These calculated values have been blurred a little, so none is exact.

Question: For interstitial bromine (Brᵢ) diffusion in bixbyite scandium oxide (charge state +1), what is the migration barrier for 3D diffusion in approximate DFT-r2SCAN? Answer: 1.47 eV.
For the conduction band offset of GaAs₀.₂₅P₀.₇₅ with respect to AlAs of the AlAs/GaAs₁₋ₓPₓ (x = 0.75) interface (substrate: GaAs(001)), approximate HSE06+SOC yields about 0.1 eV.
For the E_seg (from bulk Si) for an interstitial Li atom at the Si₀.₇₅Ge₀.₂₅-on-Si(110) interface (1.19×10¹⁴ per cm²) (remark: the alloy is an ordered stand-in), the approximate DFT-HSE06 value is about -0.06 eV.
The approximate DFT-HSE06 result for the association energy (Fermi energy at the valence band edge, isolated defects minus complex) of fluorine at the nitrogen position adjacent to germanium at the gallium position in gallium nitride (GaN) is -1.33 eV.
Note that the approximate HSE06+SOC valence band offset of MgS₀.₀₆₂₅Se₀.₉₃₇₅ with respect to In₀.₅₆₂₅Ga₀.₄₃₇₅As for the MgS₁₋ₓSeₓ (x = 0.9375)/InₓGa₁₋ₓAs (x = 0.5625) interface (substrate: In₀.₅₆₂₅Ga₀.₄₃₇₅As(110)) is about -1.90 eV.
The entry for aluminum at the silicon position adjacent to an interstitial copper atom in α-quartz silica (P3₂21) (remark: the host may rearrange around Al_Si–Cu_i(-2); the host may rearrange around Cu_i(-1)) records the approximate DFT-r2SCAN association energy (Al_Si⁻ + Cuᵢ⁻ ⇌ (Al_Si-Cuᵢ)²⁻, isolated defects minus complex) as -0.8 eV.
Property: transition level ε(0/-) measured from the VBM; system: a hafnium monovacancy in HZO (HfZrO₄) (Pc, an ordered alloy) (remark: v_Hf(0) can rearrange into a lower defect; the host may rearrange around v_Hf(0); the host may rearrange around v_Hf(-1); v_Hf can rearrange into a lower defect); approximate DFT-HSE06 value: about 1.3 eV.
At the approximate DFT-r2SCAN level, the free energy change per solute atom on segregation from the bulk to grain boundaries for Al dissolved in Ni at 650 K is -0.2 eV.
Within approximate r2SCAN+rVV10 with HSE06 band edges, the barrier height ΦBn for Ni (111) on delafossite-type CuAlO₂ (011̄2) comes to 1.77 eV.
Property: transition level ε(4+/2+) measured from the VBM; system: fluorine at the oxygen position adjacent to nitrogen at the oxygen position in beta-gallium oxide (C2/m) (remark: F_O–N_O(+4) may not be converged); approximate PBE0 value: about 1.39 eV.
For interstitial O at the Ge/Si₀.₂₅Ge₀.₇₅(001) interface (0.79×10¹⁴ per cm²) (remark: the alloy is an ordered stand-in), we find the approximate DFT-r2SCAN energy of segregation to the interface from within Si₀.₂₅Ge₀.₇₅ to be about 0.0 eV.
Evaluating the transition level ε(0/2-) measured down from the CBM for Y on Hf's site next to interstitial H in HfZrO4 (Pc, an ordered alloy) with approximate DFT-HSE06 gives about 1.51 eV.
For the valence band offset of HfS₃ with respect to TeO₂ of the TeO₂/HfS₃ vdW heterojunction (remark: this method failed a lab check: barrier for holes), approximate r2SCAN+rVV10 with HSE06 band edges yields about 0.2 eV.
For carbon at the oxygen position adjacent to an interstitial hydrogen atom in hafnium oxide (HfO₂) (Pca2₁), the approximate DFT-HSE06 association energy (C_O⁰ + Hᵢ⁺ ⇌ (C_O-Hᵢ)⁺, isolated defects minus complex) is 1.99 eV.
The approximate HSE06+SOC value of the valence band offset of Si₀.₅₆₂₅Ge₀.₃₁₂₅Sn₀.₁₂₅ with respect to Si₀.₁₂₅Ge₀.₈₇₅ for the Si₀.₅₆₂₅Ge₀.₃₁₂₅Sn₀.₁₂₅/Si₁₋ₓGeₓ (x = 0.875) interface (substrate: Ge(001)) is about -0.3 eV.
